Estimates, from a fitted model

# ML-estimated Debye temperature Θ_D [K]; ML-estimated maximum zone-centre phonon frequency [cm^-1]; ML-estimated shear modulus [GPa]; ML-estimated bulk modulus [GPa]; ML-estimated melting point [K]
LaRhSb0.9Ge0.1: 240 210 36 100 1665
Ce2Mg5Pt3: 210 280 28 76 1329
Zn3Sn: 220 160 20 64 515
Fe3NiGe4: 380 310 66 140 1136
MnGa0.6Co2Ge0.4: 410 300 90 190 1600
BiGeSr: 180 190 21 40 1142
LuTlAu4: 150 170 28 110 1261
EuCoSn3: 220 230 33 63 1112